Rough figures, taken from calculations and perturbed at random

* α-Al2O3, Zn–Ca complex (Zn_Al–Ca_Al): approximate HSE06 complex binding energy ((Ca_Al-Zn_Al)[-1] from Ca_Al[-1] + Zn_Al[0], positive if bound) 0.29 eV